Co2SeC in #51
functional: ML-DFT-r2SCAN
mean linear thermal expansion at 300 K: 11.6 ppm/K

SrSiSn4Pb2O13 in #42
functional: ML-r2SCAN, quasi-harmonic to first order
mean linear thermal expansion at 300 K by r2SCAN: 7.2 10⁻⁶/K

Y5Pb2B8 in #65
functional: ML-r2SCAN, quasi-harmonic to first order
mean linear thermal expansion at 300 K by r2SCAN: 9.1 10⁻⁶/K

Ti2N in #227
functional: ML-DFT-r2SCAN
mean linear thermal expansion at 300 K: 5.2 ppm/K

Al8Si15As9 in #115
functional: ML-r2SCAN, quasi-harmonic to first order
mean linear thermal expansion at 300 K by r2SCAN: 3.9 10⁻⁶/K

LaCr2Pt2RhSe3 in #146
functional: ML-r2SCAN, quasi-harmonic to first order
mean linear thermal expansion at 300 K by r2SCAN: 11.4 10⁻⁶/K

Nb3O2 in #127
functional: ML-DFT-r2SCAN
mean linear thermal expansion at 300 K: 6.0 ppm/K

NaLiNpS3 in #11
functional: ML-r2SCAN+rVV10, quasi-harmonic to first order
mean linear thermal expansion at 300 K by r2SCAN: 20.9 10⁻⁶/K

SrDy3Si4 in #59
functional: ML-DFT-r2SCAN
mean linear thermal expansion at 300 K: 10.7 ppm/K

Cr(SH)S in #62
functional: ML-DFT-r2SCAN
mean linear thermal expansion at 300 K: 10.3 ppm/K

HfZrMoAu in P4mm
functional: ML-DFT-r2SCAN
mean linear thermal expansion at 300 K: 8.3 ppm/K

Nb4Ag3Al4C2 in #164
functional: ML-r2SCAN, quasi-harmonic to first order
mean linear thermal expansion at 300 K by r2SCAN: 10.4 10⁻⁶/K

Ru15InB24 in #156
functional: ML-r2SCAN, quasi-harmonic to first order
mean linear thermal expansion at 300 K by r2SCAN: 5.5 10⁻⁶/K

Cr3AlB4 in #47
functional: ML-DFT-r2SCAN
mean linear thermal expansion at 300 K: 7.0 ppm/K

Y2C3Se in C2/m
functional: ML-DFT-r2SCAN
mean linear thermal expansion at 300 K: 8.6 ppm/K

BaHf3N4 in #3
functional: ML-r2SCAN, quasi-harmonic to first order
mean linear thermal expansion at 300 K by r2SCAN: 7.1 10⁻⁶/K

Li3Sr2SbO6 in #70
functional: ML-r2SCAN, quasi-harmonic to first order
mean linear thermal expansion at 300 K by r2SCAN: 18.2 10⁻⁶/K

ordered MoSe1.5S0.5 in #156
functional: ML-r2SCAN+rVV10
mean linear thermal expansion at 300 K: 7.7 ppm/K

BeS in P63mc
functional: ML-r2SCAN+rVV10
mean linear thermal expansion at 300 K: 6.4 ppm/K

Na3Nd(BO3)2 in P21/c
functional: ML-DFT-r2SCAN
mean linear thermal expansion at 300 K: 15.5 ppm/K

MnCrN2 in P4/mmm
functional: ML-r2SCAN, quasi-harmonic to first order
mean linear thermal expansion at 300 K by r2SCAN: 7.1 10⁻⁶/K

ScV2SiSe2O9 in P1
functional: ML-r2SCAN+rVV10, quasi-harmonic to first order
mean linear thermal expansion at 300 K by r2SCAN: 5.2 10⁻⁶/K

Ba6Fe2SiAu9 in #8
functional: ML-r2SCAN, quasi-harmonic to first order
mean linear thermal expansion at 300 K by r2SCAN: 16.3 10⁻⁶/K

Sb3As2 in #166
functional: ML-r2SCAN, quasi-harmonic to first order
mean linear thermal expansion at 300 K by r2SCAN: 16.1 10⁻⁶/K

AgLuTe2 in #122
functional: ML-r2SCAN, quasi-harmonic to first order
mean linear thermal expansion at 300 K by r2SCAN: 4.9 10⁻⁶/K

Sc2SeSi3 in Fmmm
functional: ML-r2SCAN, quasi-harmonic to first order
mean linear thermal expansion at 300 K by r2SCAN: 12.4 10⁻⁶/K

TiAl2C3 in #12
functional: ML-r2SCAN, quasi-harmonic to first order
mean linear thermal expansion at 300 K by r2SCAN: 6.8 10⁻⁶/K

MgCoNiAl in #216
functional: ML-DFT-r2SCAN
mean linear thermal expansion at 300 K: 12.6 ppm/K

Be2Ga3Si2Sb4As3 in #62
functional: ML-r2SCAN+rVV10
mean linear thermal expansion at 300 K: 6.1 ppm/K

MgVO3 in Cmcm
functional: ML-r2SCAN, quasi-harmonic to first order
mean linear thermal expansion at 300 K by r2SCAN: 1.2 10⁻⁶/K

TiN in Fm-3m
functional: ML-r2SCAN, quasi-harmonic to first order
mean linear thermal expansion at 300 K by r2SCAN: 6.9 10⁻⁶/K

Sr24Hf5WO36 in #147
functional: ML-r2SCAN, quasi-harmonic to first order
mean linear thermal expansion at 300 K by r2SCAN: 10.6 10⁻⁶/K